Estimates from a network trained on simulations (not first-principles results)

Ba4In2Cu9P3Se6 [Pmn21, No. 31], at 300 K
functional: ML-DFT-r2SCAN
Wigner coherence term as a percentage of total κL: 29

MnB4O7 [Cmcm, No. 63], at 300 K
functional: ML-r²SCAN+U
Wigner coherence term as a percentage of total κL: 2

MnZnBr6 [P-1, No. 2], at 300 K
functional: ML-r²SCAN+U+rVV10
Wigner coherence term as a percentage of total κL: 10

Ca2AgPdF8 [P-1], at 300 K
functional: ML-DFT-r2SCAN
Wigner coherence term as a percentage of total κL: 19

CaF2 [P21/c], at 300 K
functional: ML-DFT-r2SCAN
Wigner coherence term as a percentage of total κL: 17

Hf(PO4)F [C2/m], at 300 K
functional: ML-DFT-r2SCAN
Wigner coherence term as a percentage of total κL: 5

AcBe3SbSe3S3 [P21/m], at 300 K
functional: ML-r²SCAN+rVV10
Wigner coherence term as a percentage of total κL: 9

KSi3As2P [Pbam], at 300 K
functional: ML-r²SCAN+rVV10
Wigner coherence term as a percentage of total κL: 5

RbHg2MnBr8 [P-1, No. 2], at 300 K
functional: ML-r²SCAN+U
Wigner coherence term as a percentage of total κL: 35

Ba2ZnCu6GeTe3S5 [P1], at 300 K
functional: ML-r²SCAN+rVV10
Wigner coherence term as a percentage of total κL: 23

Ra2OBrF [P3m1], at 300 K
functional: ML-DFT-r2SCAN
Wigner coherence term as a percentage of total κL: 3

NaMnO4 [Cmcm], at 300 K
functional: ML-DFT-r2SCAN
Wigner coherence term as a percentage of total κL: 21

NaLiMo2O7 [P-1, No. 2], at 300 K
functional: ML-DFT-r2SCAN
Wigner coherence term as a percentage of total κL: 38

BGaAs2 [R3m, No. 160], at 300 K
functional: ML-r²SCAN+rVV10
Wigner coherence term as a percentage of total κL: 0

Ca4SbNTe [Cmcm], at 300 K
functional: ML-r²SCAN+rVV10
Wigner coherence term as a percentage of total κL: 5

spinel Co2MnS4, at 300 K
functional: ML-DFT-r2SCAN
Wigner coherence term as a percentage of total κL: 1

CeCu3PO7 [C2/m, No. 12], at 300 K
functional: ML-r²SCAN+U
Wigner coherence term as a percentage of total κL: 22

thiospinel MnSc2S4, at 300 K
functional: ML-DFT-r2SCAN
Wigner coherence term as a percentage of total κL: 4

LaAlTeO6 [P-4, No. 81], at 300 K
functional: ML-r²SCAN+U
Wigner coherence term as a percentage of total κL: 4

Na3Nd(BO3)2 [P21/c, No. 14], at 300 K
functional: ML-DFT-r2SCAN
Wigner coherence term as a percentage of total κL: 47

ZnSnSbAs [Cc, No. 9], at 300 K
functional: ML-r²SCAN+rVV10
Wigner coherence term as a percentage of total κL: 1

CaMgGe2O6 [C2/c], at 300 K
functional: ML-DFT-r2SCAN
Wigner coherence term as a percentage of total κL: 9

ZnTe2 [P21/c, No. 14], at 300 K
functional: ML-r²SCAN+rVV10
Wigner coherence term as a percentage of total κL: 5

NASICON-type CaTi4(PO4)6, at 300 K
functional: ML-DFT-r2SCAN
Wigner coherence term as a percentage of total κL: 48